Estimates, from a fitted model

compound | ML-estimated volume per atom [Å³]
FeP2H4O6, 10.81
K3BSb2, 35.5
Na3Ta2AsS11, 22.9
Na3Ba3InSb4, 34.8
Sr2CoIrO6, 12.27
NaCdO, 17.56
Dy2Se2O, 21.3